In place of calculations or measurements, all entries below give a machine-learned model's estimate of what the named method would yield. Some random noise has been added.

If you need the work of separation after relaxation for NbC(110) (rock salt structure) covered first with S at 1 monolayer coverage and then with Au(111) (remark: not checked against measurements), ML-estimated r2SCAN gives 0.4 J/m².
The ML-estimated r2SCAN prediction for the relaxed separation energy per unit area of Cr(110) on rock salt-type NbN(110) with 3.1e14 H atoms per square centimetre trapped beneath the film (remark: not checked against measurements) is 3.5 J/m².
The relaxed adhesion energy (work per area to split the interface, minimized over which surface keeps the impurity) for the Sb(0001)/Pd2Si(11-21) (Fe2P structure) junction incorporating S at 1.43 monolayer coverage (remark: not checked against measurements), according to ML-estimated r2SCAN, is 0.23 J/m².
Within the ML-estimated r2SCAN+rVV10 approximation, the relaxed work of separation (cost per unit area of detaching the film, with the impurity on the more favourable face) for the V(110)/La2SiO5(-101) (X1 oxyorthosilicate structure) interface with 2.8 B atoms per square nanometre (remark: this method failed a lab check: a work of adhesion's change between two substrates) takes the value about 1.7 J/m².
In the case of the La(001)/wurtzite-type GaN(11-20) stack with a sheet density of 2.6e14 N atoms per cm² between the layers (remark: not checked against measurements), the work of adhesion (energy per area to part the interface into relaxed surfaces, leaving the impurity where the energy is lower) from ML-estimated r2SCAN is about 2.10 J/m².
Going by ML-estimated r2SCAN, the film-substrate work of separation (including relaxation, with the impurity remaining on the surface where it is more stable) for Au(111) on wolframite-type MgWO4(010) with O at an areal density of 9.5 nm^-2 between them (remark: not checked against measurements) should be about 0.10 J/m².
